hexagonal ruthenium nitride RuN3 (P-6m2) | ML-r2SCAN | theoretical density: 6.4 g/cm³